Rough figures, taken from calculations and perturbed at random

diamond cubic Si (Fd-3m), Al on Si's site next to Ga on Si's site | approximate HSE06 hybrid DFT | binding energy (positive if they attract) (Al_Si(-1) + Ga_Si(-1) → Al_Si–Ga_Si(-2)) -0.4 eV
α-quartz SiO2 (P3221), B on Si's site next to Sn on Si's site | approximate HSE06 hybrid DFT (remark: the host may rearrange around B_Si–Sn_Si(-3); B_Si–Sn_Si(-3) may not be converged) | binding energy (positive if they attract) (B_Si(-1) + Sn_Si(-1) + e⁻ → B_Si–Sn_Si(-3)) 0.44 eV